# Properties predicted by machine learning for possibly hypothetical materials (not calculations)

Formula, Space group, Theory, Spin-splitting energy ΔE (VB) [meV]
K2SO4, Cmcm, ML-r2SCAN with spin–orbit coupling, 0.00
Si6H4N2O, "P2_1/c, monoclinic", ML-r2SCAN with spin–orbit coupling, 0.00
In2SnTe, "I-42d, tetragonal", ML-r2SCAN with spin–orbit coupling, 7.52
Ra3LaRhO6, "R-3c, rhombohedral", ML-r2SCAN with spin–orbit coupling, 0.00